Machine-learning estimates, not calculations

Crystal & Symmetry & Case & Functional & Remark & Result \\
\hline
bixbyite Sc2O3 & - & pair made of S at the O position and interstitial N & ML-hybrid DFT (HSE06) & shallow levels aren't counted & (+6/+5) CTL above the VBM 0.45 eV \\
InGaZnO4 & P2/m, No. 10 & pair made of Ca at the Ga position and Si at the Zn position, ordered alloy structure & ML-hybrid DFT (HSE06) & - & E_bind ((Ca(Ga)–Si(Zn))^{•} formed from Ca(Ga)′ + Si(Zn)^{••}, positive means attraction) 0.85 eV \\
corundum Al2O3 & - & Cr hopping between interstitial positions, doubly positive & estimated hybrid DFT (HSE06) & - & migration barrier 3.8 eV \\
zinc blende SiGe & - & pair made of Sc at the Si position and a Ge-site vacancy, ordered alloy structure & ML-hybrid DFT (HSE06) & - & E_bind ((Sc(Si)–V(Ge))′′ formed from Sc(Si)′ + V(Ge)′, positive means attraction) 1.21 eV \\
rutile GeO2 & - & Co hopping between interstitial positions, net charge 0 & ML-predicted DFT (r2SCAN) & - & migration barrier 0.34 eV \\
2H-AlN & - & pair made of interstitial Cl and a native N interstitial & ML-estimated hybrid DFT (HSE06) & - & E_bind ((Cl(i)–N(i))^{•} formed from Cl(i)^{•} + N(i)^{×}, positive means attraction) 1.25 eV \\
bixbyite In2O3 & - & pair made of Mo at the In position and interstitial Cu & ML-predicted hybrid DFT (HSE06) & - & E_bind ((Mo(In)–Cu(i))^{••••} formed from Mo(In)^{•••} + Cu(i)^{•}, positive means attraction) -0.93 eV \\
4H-SiC & P6_3mc, No. 186 & pair made of Mg at the Si position and interstitial F & surrogate hybrid DFT (HSE06) & shallow levels aren't counted & (-1/-3) CTL above the VBM 2.28 eV \\
HfZrO4 & Pc & As on Hf's site next to S on O's site, an ordered alloy & surrogate hybrid DFT (HSE06) & - & E_bind ((As(Hf)–S(O))^{•} formed from As(Hf)^{•} + S(O)^{×}, positive means attraction) 1.45 eV \\
wurtzite GaN & P63mc & Fe on Ga's site next to Ni on Ga's site & surrogate hybrid DFT (HSE06) & shallow levels aren't counted & (-1/-2) CTL above the VBM 3.14 eV \\
diamond cubic Si & Fd-3m & vacancy of Si next to interstitial Ni & surrogate hybrid DFT (HSE06) & shallow levels aren't counted & (-1/-2) CTL below the CBM 0.17 eV \\
alpha-quartz SiO2 & P3221 & Sr on Si's site next to Y on Si's site & surrogate hybrid DFT (HSE06) & - & E_bind (E_F at the VBM, positive means attraction) -3.08 eV \\
rutile SnO2 & P42/mnm & interstitial Co next to interstitial Li & estimated hybrid DFT (HSE06) & - & E_bind ((Co(i)–Li(i))^{•••} formed from Co(i)^{••} + Li(i)^{•}, positive means attraction) -0.62 eV \\
rutile TiO2 & - & pair made of Ag at the Ti position and Y at the Ti position & ML-estimated hybrid DFT (HSE06) & shallow levels aren't counted & (0/-1) CTL below the CBM 2.82 eV \\
beta-Si3N4 & P63/m & Ge on Si's site next to Nb on Si's site & estimated hybrid DFT (HSE06) & shallow levels aren't counted & (-2/-3) CTL above the VBM 5.32 eV \\
monoclinic HfO2 & P21/c & Ba on Hf's site next to a vacancy of Hf & ML-estimated hybrid DFT (HSE06) & - & E_bind ((Ba(Hf)–V(Hf))′′ formed from Ba(Hf)′′ + V(Hf)^{×}, positive means attraction) 2.23 eV \\
monoclinic ZrO2 & P21/c & Al on Zr's site next to Sn on Zr's site & ML-hybrid DFT (HSE06) & shallow levels aren't counted & (0/-1) CTL above the VBM 0.93 eV \\
C & Fd-3m, No. 227 & pair made of Si on a lattice site and interstitial Li & ML-predicted hybrid DFT (HSE06) & - & E_bind (neutral defects, positive means attraction) 0.49 eV \\
hcp Co & - & V(Co)-mediated B(Co) diffusion & ML-estimated DFT (r2SCAN) & - & migration barrier 0.79 eV \\
beta-Ga2O3 & C2/m & Be on Ga's site next to W on Ga's site & ML-hybrid DFT (HSE06) & shallow levels aren't counted & (+2/+1) CTL above the VBM 2.25 eV \\
ZnO & P63mc & P migration by the interstitial mechanism, wurtzite, charge -1 & ML-estimated DFT (r2SCAN) & - & migration barrier 1.18 eV \\
NiSi & Pnma & Zn migration by the vacancy mechanism, orthorhombic, on Si's site, paired with a vacancy of Si & surrogate DFT (r2SCAN) & - & migration barrier 1.78 eV \\
HfSiO4 & I4_1/amd, No. 141 & pair made of Al at the Si position and Y at the Si position & ML-hybrid DFT (HSE06) & shallow levels aren't counted & (+2/+1) CTL above the VBM 0.15 eV \\
zinc blende GaSb & - & pair made of Si at the Ga position and interstitial Ni & ML-estimated hybrid DFT (HSE06) & - & E_bind (E_F at the VBM, positive means attraction) 0.06 eV \\
Si2N2O & Cmc21 & Sn migration by the interstitial mechanism, orthorhombic, charge 0 & ML-estimated DFT (r2SCAN) & - & migration barrier 0.83 eV \\
zinc blende GaAs & - & Ta hopping between interstitial positions, triply positive & ML-DFT (r2SCAN) & - & migration barrier 1.79 eV \\
romarchite (SnO) & - & pair made of Mg at the Sn position and a Sn-site vacancy & ML-estimated hybrid DFT (HSE06) & shallow levels aren't counted & (0/-2) CTL below the CBM 0.57 eV \\
wurtzite BeO & - & pair made of N at the O position and interstitial Fe & ML-predicted hybrid DFT (HSE06) & - & E_bind ((N(O)–Fe(i))′′′ formed from N(O)′ + Fe(i)′′, positive means attraction) -0.63 eV \\
diamond-cubic Ge & - & V(Ge)-mediated Re(Ge) diffusion, singly negative & ML-DFT (r2SCAN) & - & migration barrier 1.84 eV \\
ZrSiO4 & I41/amd & Al on Si's site next to In on Si's site & ML-hybrid DFT (HSE06) & - & E_bind ((Al(Si)–In(Si))^{×} formed from Al(Si)^{×} + In(Si)^{×}, positive means attraction) 0.52 eV \\
A-La2O3 & - & pair made of Sc at the La position and an O-site vacancy & ML-estimated hybrid DFT (HSE06) & shallow levels aren't counted & (0/-2) CTL above the VBM 5 eV \\
zinc blende ZnS & - & Li hopping between interstitial positions, singly positive & surrogate DFT (r2SCAN) & - & migration barrier 0.58 eV \\